non-crystalline yttrium silicon oxide (Y$_{0.68}$Si$_{0.32}$O$_{1.66}$)
functional: an ML model of a learned potential
density: 4.4 g/cm³

non-crystalline Te-Si-Sb (11 at.% Si and 6 at.% Sb, balance Te)
functional: an ML model of a learned potential
density: 5.4 g/cm³

non-crystalline SiSrYON (23.2 at.% Si, 11.6 at.% Sr, 5.2 at.% Y, 47.9 at.% O and 12 at.% N)
functional: an ML model of a learned potential
density: 3.5 g/cm³

non-crystalline lanthanum magnesium silicon oxide (La$_{0.7}$Mg$_{0.23}$Si$_{0.07}$O$_{1.42}$)
functional: an ML model of a learned potential
density: 5.4 g/cm³